Calculated results with some random noise added

At the approximate HSE06 level, Si on the C sublattice with Al occupying one Si site as its nearest neighbour in 4H-SiC shows a binding energy for E_F pinned at mid-gap of -0.29 eV.
According to approximate HSE06, the Al_Hf-Ta_Hf pair in polar orthorhombic HfO2 in Pca21 has a binding energy, neutral complex from neutral partners of 3.55 eV.